Rough figures, taken from calculations and perturbed at random

approximate HSE06 predicts that a native O interstitial paired with H in an interstitial position in alpha-alumina has a binding energy Eb (H_i⁺ + O_i⁺ → (H_i–O_i)²⁺, positive means attraction) of -0.3 eV.
approximate HSE06 gives a Sc-on-Ga substitution paired with a Li-on-Ga substitution in wurtzite gallium nitride (space group P63mc, #186) a binding energy Eb (Li_Ga⁰ + Sc_Ga⁰ → (Li_Ga–Sc_Ga)⁰, positive means attraction) of 0.46 eV.
approximate HSE06 predicts that Ge at a substitutional site paired with As at a substitutional site in c-silicon has a binding energy Eb (As_Si⁺ + Ge_Si⁰ → (As_Si–Ge_Si)⁺, positive means attraction) of -0.13 eV.
approximate HSE06 predicts that a C-on-P substitution paired with a C-on-P substitution in zinc-blende indium phosphide (space group F-43m, #216) (remark: the host may rearrange around C_P–C_P(0)) has a binding energy Eb (neutral defects, positive means attraction) of 1.12 eV.
approximate HSE06 predicts that H in an interstitial position paired with Si at a substitutional site in germanium-I has a binding energy Eb (neutral defects, positive means attraction) of 0.72 eV.
approximate HSE06 gives an oxygen divacancy in low quartz (silica) a binding energy Eb (Fermi energy at the conduction band edge, positive means attraction) of 0.78 eV.
approximate HSE06 predicts that a N-on-B antisite defect paired with a N-on-B antisite defect in h-boron nitride (space group P63/mmc, #194) (remark: the host may rearrange around N_B–N_B(-1); the host may rearrange around N_B(-1)) has a binding energy Eb (Fermi energy at the conduction band edge, positive means attraction) of 0.15 eV.
approximate HSE06 predicts that Mg on Zr's site next to N on O's site in monoclinic ZrO2 (space group P21/c) (remark: Mg_Zr–N_O(+5) has rearranged away from the named sites; Mg_Zr–N_O(+5) may not be converged) has a binding energy Eb (Mg_Zr⁰ + N_O⁵⁺ → (Mg_Zr–N_O)⁵⁺, positive means attraction) of 2.82 eV.